Estimates, from a fitted model

Columns: ML-estimated relative permittivity; ML-estimated formation energy [eV/atom]
BaTi(ScO3)2 is 48.7 -3.6
orthorhombic ytterbium titanium niobium oxide YbTiNbO6 (Pbcn) is 26.8 -3.4
orthorhombic Y2Mo0.02S0.98O6 (P212121) is 11.3 -3.0
cubic Ba2YbNbCe0.0045Tb0.0135O6.04 (Fm-3m) is 35.0 -3.5
F is 2.82 -0.22
barium lanthanum praseodymium oxide BaLaPrO4 is 27.9 -3.5
europium bromide EuBr3 is 8.0 -2.0
lutetium yttrium oxide Lu3YO6 is 12.0 -3.9
monoclinic Rb4In2Si8O21 (P21/c) is 6.5 -2.8
silver tantalum niobium oxide AgTa0.6Nb0.4O3 is 407 -2.2
YbYS3 (Pnma) is 17.7 -2.3
dysprosium osmium oxide Dy2Os2O7 is 16.1 -2.4
cadmium nickel platinum sulfide CdNiPtS4 is 15.6 -0.49
TeBr is 14.8 -0.25
potassium magnesium cobalt oxide K0.35Mg0.06Co0.94O2 is 9.3 -1.4
lithium tin oxide Li4SnO4 is 8.2 -2.2
cubic AlAs0.8P0.2 (F-43m) is 10.1 -0.65
calcium europium titanium oxide CaEu2TiO6 is 28.4 -3.5
Mg3Si3As2P4 is 10.6 -0.51
rubidium barium lanthanum oxide RbBa1.92La0.08O4 is 14.1 -2.1
calcium strontium manganese oxide Ca0.25Sr0.75MnO3 is 40.6 -2.6
Sr3SmTa3O12 is 28.3 -3.4
potassium titanium zinc fluoride KTiZnF7 is 7.9 -3.2
AgTa0.1Nb0.9O3 is 205 -2.1
rhodium bromide RhBr3 is 6.4 -0.59
Rb2Sb4O7 is 9.6 -1.6
LuFe2N4 is 21.6 -0.56
orthorhombic hafnium palladium oxide Hf3PdO8 (Pbcn) is 18.7 -3.0
Os3I13Br is 6.9 -0.09
Ca3(BiO3)2 is 16.0 -2.3
Li2Lu2B2SeO10 is 10.4 -2.7
tetragonal calcium magnesium iridium oxide Ca2MgIr2O7 (P-421m) is 15.5 -2.1